Surrogate-model predictions

Task: estimate the surrogate r2SCAN+rVV10 result for rhombohedral KErS2 (10-14) with a hcp Er (10-10) overlayer (remark: this method failed a lab check: work of separation).
Answer: separation work 1.4 J m⁻²

Task: estimate the surrogate r2SCAN+rVV10 result for cubic Ba2MgWO6 (110) with a CsCl-type LiTl (110) overlayer (remark: this method failed a lab check: work of separation).
Answer: separation work 1.1 J m⁻²